# Predictions of a model fitted to DFT for materials that may not exist (not first-principles results)

We ran ML-DFT-HSE06 on Ag2CrTi2S6 [P1] and found that its formation energy per atom is -1.1 eV atom⁻¹. When NbCrGaB [P-3m1] is calculated with ML-DFT-r2SCAN, the formation energy per atom is -0.4 eV atom⁻¹. When triclinic F7Mo9O22P2W2 [#1] is calculated with ML-DFT-r2SCAN, the formation energy per atom is -2.3 eV atom⁻¹. We ran ML-DFT-r2SCAN on orthorhombic HgPt2Se4Zn3 [#44] and found that its formation energy per atom is -0.5 eV atom⁻¹. When NaBi3H2F12 [P21/c] is calculated with ML-DFT-r2SCAN, the formation energy per atom is -2.4 eV atom⁻¹. We ran ML-DFT-r2SCAN on rhombohedral Rh3Sc4Sn [#166] and found that its formation energy per atom is -0.9 eV atom⁻¹. When tetragonal Cl2CuGdMo2O4 [#119] is calculated with ML-DFT-HSE06, the formation energy per atom is -2.0 eV atom⁻¹. When In2B3N5 [P21] is calculated with ML-DFT-r2SCAN, the formation energy per atom is -0.7 eV atom⁻¹.